Q: What does ML-r2SCAN give for Rh2Fe4As3C3 in C2/c, no. 15?
A: The plasma frequency is 1.68 eV.

Task: estimate the ML-r2SCAN+rVV10 result for La3Pa6Mn2Se18 in I4/mcm, no. 140.
Answer: plasma frequency 0.75 eV

Q: What does ML-r2SCAN give for ZrRh4Zn2Ge in P4/mmm, no. 123?
A: The plasma frequency is 3.48 eV.

Q: What does ML-r2SCAN give for Ga8ZnIn2 in C2/m?
A: The plasma frequency is 7.09 eV.

Task: estimate the ML-r2SCAN result for Y3CoSn2 in Pnma, no. 62.
Answer: plasma frequency 1.30 eV

Task: estimate the ML-r2SCAN+rVV10 result for CaLa2TiN in P4/mmm, no. 123.
Answer: plasma frequency 2.79 eV

Q: What does ML-r2SCAN give for CaMgGa3 in Cmcm, no. 63?
A: The plasma frequency is 4.48 eV.

Q: What does ML-r2SCAN, from the Fermi surface give for TmTiSi2 in R-3m, no. 166?
A: The mean plasma frequency is 3.31 eV.

Task: estimate the ML-r2SCAN result for SrPt2Sn2 in P2_1/m, no. 11.
Answer: plasma frequency 4.41 eV

Task: estimate the ML-r2SCAN result for LaVNi in Imma, no. 74.
Answer: plasma frequency 2.69 eV

Q: What does ML-r2SCAN give for Y6Th24TiZn in C2?
A: The plasma frequency is 2.46 eV.

Task: estimate the ML-r2SCAN result for CrNi15Ge4 in Cmce, no. 64.
Answer: plasma frequency 1.97 eV

Task: estimate the ML-r2SCAN result for GeFe2S4 in P-1, no. 2.
Answer: plasma frequency 1.03 eV

Q: What does ML-r2SCAN give for Sr2Au2Pt15 in R-3m?
A: The plasma energy in r2SCAN is 3.54 eV.

Task: estimate the ML-r2SCAN result for AuGa8Al6 in P-3, no. 147.
Answer: plasma frequency 6.06 eV

Task: estimate the ML-r2SCAN result for LaTi2Cr3GaCo2 in Pmm2, no. 25.
Answer: plasma frequency 1.96 eV

Task: estimate the ML-r2SCAN result for NbAs3Ge2 in Cmmm, no. 65.
Answer: plasma frequency 3.95 eV

Q: What does ML-r2SCAN give for Sr6Ru3Ag in P21/m?
A: The plasma frequency is 1.53 eV.

Task: estimate the ML-r2SCAN result for FePt6In in P4/mmm, no. 123.
Answer: plasma frequency 4.36 eV

Q: What does ML-r2SCAN give for Ca5RhSn4 in P4/mmm, no. 123?
A: The plasma frequency is 5.59 eV.

Q: What does ML-r2SCAN give for Cu6Zn2Al in P-3m1, no. 164?
A: The plasma frequency is 8.43 eV.

Q: What does ML-r2SCAN give for Mn4CS5 in C2/m?
A: The plasma frequency is 1.60 eV.

Q: What does ML-r2SCAN give for Hf4PdCuP2 in Pm?
A: The plasma frequency is 3.24 eV.

Task: estimate the ML-r2SCAN result for Al5Zn12Cu11AgPt2 in Fddd, no. 70.
Answer: plasma frequency 5.64 eV